{"compound": "C2/m MnPS3(001) on F-43m SiC(110)", "method": "ML-r2SCAN+rVV10", "remark": "this method failed a lab check", "separation work [J/m^2]": 0.35}
{"compound": "Cs2ZrCl6(111)/BP(110) stack", "method": "ML-r2SCAN+rVV10", "remark": "this method failed a lab check", "separation work [J/m^2]": 0.20}
{"compound": "Ti2AlC(0001)/Sn(110) stack", "method": "ML-r2SCAN+rVV10", "remark": "this method failed a lab check", "separation work [J/m^2]": 3.23}
{"compound": "Mo3Al2C(110)/Mo2B(211) stack", "method": "ML-r2SCAN+rVV10", "remark": "this method failed a lab check", "separation work [J/m^2]": 4.75}